Estimates for ideal, clean interfaces

Crystal, Functional, Remark, Ideal work of separation [J/m²]
hexagonal Cr2AlC(0001) on monoclinic ScNbO4(110), surrogate r2SCAN+rVV10, this method failed a lab check: work of separation, 1.99
Cmmm BiTi8O7(010) on R-3 CaSnF6(11-20), surrogate r2SCAN+rVV10, this method failed a lab check: work of separation, 1.91
SiC(110) (F-43m) on orthorhombic BaCeO3(001), surrogate r2SCAN+rVV10, -, 2.26
Cmc21 MoP2(010) on P-3m1 Pr2O2S(01-11), surrogate r2SCAN+rVV10, this method failed a lab check: work of separation, 0.73
cubic NbO(100) on rock-salt TbTe(100), surrogate r2SCAN+rVV10, -, 2.35
orthorhombic ZrPtGe(100) on bcc W(110), surrogate r2SCAN+rVV10, -, 3.93
NaCl-type ThGe(100) on hexagonal AuSn(10-10), surrogate r2SCAN+rVV10, -, 1.57
FeSi-structured CoSi(110) with a Sr(001) overlayer, surrogate r2SCAN+rVV10, "this method has passed no lab check, and failed one on pairs that react", 1.94